1. CuAs2O4 (copper(II) metaarsenite) [P42/mbc]: ML-HSE ε∞ 3.63
2. CaTiO3 [Pnma]: ML-PBE0 ε∞ 5.00